Machine-learning estimates, not calculations

Ti (0001)/Ti-terminated Ti₂SC (0001) interface
functional: ML-r2SCAN+rVV10
remark: this method has passed no lab check, and failed one on pairs that react
work of separation (WoS): 4.22 J/m2